formula, space group, theory, formation energy [eV/atom]
Tb2Ti4Mn4Zn2In5, R3m, ML-DFT (r2SCAN), -0.27